Estimates, from a fitted model

# ML-estimated band gap [electronvolts]; ML-estimated enthalpy of formation from the elements [eV/atom]
Bi$_2$CSe$_{0.25}$S$_{0.75}$ [I$\bar{4}$2d]: 0.67 0.17
Na$_2$Nb$_4$Te$_4$O$_{19}$: 3.57 -2.09
BeScInS$_4$: 2.49 -1.37
Li$_2$Gd$_2$P$_2$Se$_9$ [Pnma]: 2.01 -1.10
Ag2Ta3.6Nb0.4O11: 3.54 -2.55
Li$_2$In$_{12}$Te$_{19}$: 1.07 -0.49
CsBiS6: 1.70 -0.46
Cs2KPrCl6: 6.41 -2.48
Ga0.6Ge0.4: 0.72 -0.03
Gd$_{0.98}$Eu$_{0.01}$Tb$_{0.01}$Al$_{0.96}$Mn$_{0.04}$O$_3$: 5.48 -3.69
ZnAg$_2$GeTe$_{3.95}$S$_{0.05}$: 0.80 -0.21
Cd2SmInTe5: 1.12 -0.78
Fe3AgO6: 1.07 -1.28
Ag0.2BiP2Au0.8S6: 1.55 -0.29
Cs$_2$RbVCl$_6$: 2.54 -2.05
SrZn$_{0.15}$Cd$_{0.85}$SiS$_4$: 3.63 -1.34